| compound | space group | system | theory | remark | result |
|---|---|---|---|---|---|
| Hf₀.₈₆P₀.₁₁Si₀.₀₃O₂.₀₅₅ glass | - | - | ML-r2SCAN+rVV10 | a learned potential made the glass | formation energy E_f -3.56 eV/atom |
| amorphous Si35As36Zn29 oxide | - | - | ML-r2SCAN+rVV10 | a learned potential made the glass | dens. 3.66 g/cm³ |
| film of rock-salt MgO(100) on tetragonal CuInS₂(101) | - | - | ML-r2SCAN+rVV10 | this method failed a lab check | interfacial work of separation 0.36 J/m2 |
| Pb₂HfO₆ | Pbcn | - | ML-DFT-r2SCAN | - | Tr(κL)/3 of the isotopically pure material at room temperature (BTE, r2SCAN functional) 6.0 W m⁻¹ K⁻¹ |
| lanthanum gallium garnet (La₃Ga₅O₁₂) | P-3m1 | hydrogen in an interstitial position (Hᵢ) | an ML model of the study of a defect (r2SCAN, against HSE06's band edges) | further charges may be stable | defect formation enthalpy at mid-gap EF under the growth conditions most favourable to the defect 0.29 eV |
| I-4 ZnGa2Se4(100) on R-3m Ba3V2O8(0001) | - | - | ML-r2SCAN+rVV10 with HSE06 band edges | - | hole barrier from ZnGa₂Se₄ into Ba₃V₂O₈ -1.26 eV |
| VTe₂–1L-WSi₂N₄ interface | - | - | ML-r2SCAN+rVV10 | - | unrelaxed work of separation W_sep 0.29 J/m2 |
| TlGeAsSe | Pca2₁ | - | ML-r2SCANh | - | predicted bandgap energy 1.47 eV |
| amorphous Hf81Zr16Y3 oxide | - | - | ML-r2SCAN+rVV10 | a learned potential made the glass | dens. 8.77 g/cm³ |
| rock-salt LiF(100)/zinc-blende MgO(111)A heterointerface | - | - | ML-r2SCAN+rVV10 with HSE06 band edges | - | hole barrier from LiF into MgO -3.52 eV |
| (121) Y₂Al₅In₇Ga₈W₇ surface | Pmmn | - | ML-DFT-r2SCAN | - | surface energy 1.47 J/m2 |
| (010) GdRuGa₂ surface | Cmcm | - | ML-DFT-r2SCAN | - | surface energy 1.13 J/m2 |